spinel CdEr2S4 was studied in ML-r2SCAN+rVV10 and r2SCAN, where its electron polaron mass equals 0.318 m₀.